- crystalline Au3Mo on amorphous HfO2 with 4.5 O/nm² between them: ML-r²SCAN (remark: a learned potential made the glass) rigid work of separation 2.54 J m⁻²
- Ru₃Be/amorphous SiO₂ stack: ML-r²SCAN (remark: a learned potential made the glass) rigid work of separation 1.24 J m⁻²
- crystalline Ta₃AlN₄/amorphous HfSiO₄ stack: ML-r²SCAN (remark: a learned potential made the glass) rigid work of separation 1.42 J m⁻²
- crystalline NbN/amorphous Al₂O₃ stack: ML-r²SCAN (remark: a learned potential made the glass) rigid work of separation 1.59 J m⁻²